Na5S4 (space group P3m1) by ML-DFT-r2SCAN → estimated Eg 0.95 eV
tetragonal HSbS3 (101) surface (space group I41) by ML-DFT-r2SCAN → surface energy 0.10 J m-2
orthorhombic LaRu2B2 (010) surface (space group Fddd) by ML-DFT-r2SCAN → electron work function 3.90 eV
trigonal PtAlCrSe4 (space group P-3m1) by ML-r²SCAN+rVV10 → estimated Eg 0.00 eV
stack with a mixed oxide of niobium (75%) and indium (25%) between amorphous SiO2 and amorphous HfO2 by ML-DFT-r2SCAN (remark: a learned potential made the glass; this method failed a lab check; the HfO2 is largely crystalline) → threshold voltage shift -0.177 V
monoclinic Sr2Ti4O9F2 (space group C2/m), F vacancy by ML-DD-RSH-CAM (remark: further charges may be stable) → trap level Et − Ev (0/+1) 5.00 eV
hexagonal CaYTl (11-20) surface (space group P63/mmc) by ML-DFT-r2SCAN → electron work function 3.45 eV
Cs2Rb2PaBiSe6 (space group P2/m) by ML-r²SCAN+rVV10 → hole effective mass mh* 1.79 m0
amorphous Zn56Al36In8 oxide by ML-DFT-r2SCAN (remark: a learned potential made the glass) → static relative permittivity εr 11.0
Fm-3m TiN(100) on I4/mmm CsAuCl3(112) by ML-r²SCAN+rVV10 (remark: this method failed a lab check) → interfacial work of separation 1.23 J m-2
platinum, dilute Rh dopant by ML-DFT-r2SCAN → heat of solution ΔH_sol from the pure element -0.20 eV
Tb2SrZn (space group Fm-3m), neutral Zn vacancy, Zn-rich by ML-DFT-r2SCAN → formation enthalpy 1.30 eV
monolayer PtSe2 on Pd(111) by ML-r²SCAN+rVV10 with HSE06 band edges (remark: this method failed a lab check) → n-type Schottky barrier height 1.15 eV
Ni3Pd3Ga8 (space group Pmn21), (110) surface by ML-DFT-r2SCAN → electron work function 4.50 eV
V3Ir on c-BN(001) by ML-r²SCAN with HSE06 band edges (remark: this method failed a lab check) → n-type Schottky barrier height 3.37 eV
Pnma CaTiO3(100) on I41/amd Mg2NF(001) by ML-r²SCAN+rVV10 (remark: this method failed a lab check) → interfacial work of separation 1.04 J m-2
In0.25Al0.375Ga0.375As/In0.5Ga0.5As on ZnSe(001) by ML-HSE06+SOC (remark: this method failed a lab check) → conduction band step from the first layer to the second layer -0.48 eV
Ru3Ni4H (space group I4mm) by ML-DFT-r2SCAN → formation energy 0.11 eV per atom
a-Ta0.6Lu0.4O1.5/1L-WSe2 by ML-r²SCAN with hybrid band edges (remark: a learned potential made the glass; this method failed a lab check) → conduction band step from the semiconductor to the insulator 1.39 eV
stack with a mixed oxide of titanium (75%) and zirconium (25%) between amorphous SiO2 and amorphous HfO2 by ML-DFT-r2SCAN (remark: a learned potential made the glass; this method failed a lab check; the HfO2 is largely crystalline) → threshold voltage shift -0.066 V
amorphous Ge27Si8Sb25Te40 by ML-DFT-r2SCAN (remark: a learned potential made the glass) → static relative permittivity εr 29.3
Mn3La5 (space group Cmmm), neutral Mn vacancy, Mn-rich by ML-DFT-r2SCAN → formation enthalpy 0.53 eV
orthorhombic CsH2AsC4 (space group Fdd2) by ML-DFT-HSE06 → estimated Eg 3.26 eV
Ca12Cu2Ge3Au11 (space group I4/mmm) by ML-DFT-r2SCAN → plasma energy 3.49 eV